Within ML-r2SCAN+rVV10, amorphous Ti68Zr20Hf12 oxide (remark: a learned potential made the glass) is found to have a dens. of 5.01 g/cc.

Paired Si-on-Ir and Ir-on-Si antisites in tetragonal Ir2 Mg1 Si2 (P4/nmm) (charge: 0) was studied in ML-DFT (r2SCAN), where its defect formation energy E_form of a closely spaced antisite pair equals 1.98 eV.

glassy Te-Ge-Si-Se (26 at.% Ge, 13 at.% Si and 13 at.% Se, balance Te) was studied in ML-DFT (r2SCAN) (remark: a learned potential made the glass), where its dielectric constant κ (static) equals 16.5.

amorphous Ba75Al25 oxide was studied in ML-r2SCAN with HSE06's shift (remark: a learned potential made the glass; this method failed a lab check), where its predicted Tauc gap equals 4.09 eV.

trigonal Bi1 Np1 O6 Sr1 (P-31c) was studied in ML-r2SCAN, quasi-harmonic to first order, where its average linear CTE at room temperature (r2SCAN) equals 8.8 10⁻⁶/K.

H at an interstitial site in rhombohedral Mo3 O12 Sc2 (R-3c) was studied in an ML model of the study of a defect (r2SCAN, against HSE06's band edges) (remark: further charges may be stable), where its ΔE_f of the defect at midgap under optimal growth conditions for its formation equals 0.05 eV.

Within ML-r2SCAN+rVV10 with HSE06 band edges, monolayer WSi2N4 on AuIn2(111) (remark: this method failed a lab check) is found to have an n-type barrier height of 0.87 eV.

Within ML-r2SCAN with HSE06 band edges, Si on Ga's site in Cu3GaAl2Se6 (C2) (in the growth that favours it most) (remark: further charges may be stable) is found to have a formation energy (E_F = E_g/2) of 0.74 eV.

Within ML-r2SCAN with HSE06's shift, amorphous Hf55Zr32Ba13 oxide (remark: a learned potential made the glass; this method failed a lab check) is found to have a predicted Tauc gap of 5.34 eV.

Na on 4H-SiC(000-1) was studied in ML-DFT (r2SCAN), where its specific interfacial energy equals 1.95 J/m^2.

the a-ZrO2/W3Ta interface was studied in ML-DFT (r2SCAN) (remark: a learned potential made the glass; this method failed a lab check), where its metal gate effective work function equals 4.00 eV.

Se vacancy in GeSe2 (P21/c) was studied in ML-r2SCAN+rVV10 with HSE06 band edges (remark: further charges may be stable), where its (0/−) thermodynamic transition level above the valence band edge equals 1.96 eV.

orthorhombic Ni4 Pd4 Sr3 (Immm) was studied in ML-DFT (r2SCAN), where its modulus of elasticity in shear equals 34.0 GPa.

orthorhombic Cd1 La2 O4 (Pnma) was studied in ML-DFT (r2SCAN), where its ε_inf equals 4.12.

cubic Al7 B1 Fe6 Ge1 (Fm-3m) was studied in ML-DFT (r2SCAN), where its room-temperature resistivity equals 86 uOhm cm.

glassy HfSiON (37.69 at.% Hf, 0.77 at.% Si, 30.77 at.% O and 30.77 at.% N) was studied in ML-r2SCAN+rVV10 (remark: a learned potential made the glass), where its ΔE_form equals -2.68 eV per atom.